ML-r²SCAN+rVV10 predicts that neutral V_S in Bi4Se3S3 [#11] (S-rich) has an E_form of 1.87 eV. ML-DFT-r2SCAN gives Pt2Ni6V [#160] a predicted bandgap of 0.00 eV. ML-r²SCAN+U predicts that La7Cu16TaO32 [P2] (at 300 K) has a kL (no isotope scattering) of 4.5 W/(m·K). ML-r²SCAN+rVV10 with HSE06 band edges predicts that F-43m AlAs(110) on Pcca BiGaO3(001) has a valence band step from BiGaO3 to AlAs of 1.85 eV. ML-r²SCAN with HSE06 band edges predicts that WC/Ge(100) (remark: this method failed a lab check) has an electron barrier height of 0.56 eV. ML-DFT-r2SCAN predicts that the ZnLi4TeO6(110) surface [#5] (from the bulk band edges) has an IP of 6.03 eV. ML-r²SCAN+rVV10 gives a Ru(0001) coating on Ti-terminated Ti2AlN(0001) (remark: this method failed a lab check) an interface separation energy of 6.09 J/m2. ML-r²SCAN+rVV10 gives the O4HgCdGe2(-211) surface [#2] an IP of 5.41 eV. ML-DFT-r2SCAN predicts that Hf8O3N2 [#166] has an electrical resistivity at 300 K of 105 uOhm cm. ML-r²SCAN and r²SCAN+rVV10 gives Ca19Te5Se14 [#33] a static k value of 12.2. ML-DFT-HSE06 gives the CdSrBaB2O6(40-1) surface [#4] (from the bulk band edges) an IP of 6.21 eV. ML-DFT-HSE06 predicts that Fe6PrLa2Ba3O18 [#1] (remark: 4f levels left out) has a predicted bandgap of 0.00 eV. ML-r²SCAN+rVV10 gives a Pd(111) coating on Ta-terminated ε-TaN-type TaN(0001) (remark: this method failed a lab check) an interface separation energy of 5.85 J/m2. ML-r²SCAN+rVV10 gives Lu6KGe5Te18 [#164] a formation energy of -0.87 eV/atom. ML-DFT-r2SCAN predicts that a-SiO2/a-HfO2 (oxide layer: 50% Be + 50% La, 10.9×10¹⁴ cations/cm²) (remark: a learned potential made the glass; this method failed a lab check; the HfO2 is largely crystalline) has a threshold-voltage change (ΔVTH) of -0.354 V. ML-DFT-HSE06 predicts that PaKAs2 [#166] has a predicted bandgap of 1.84 eV.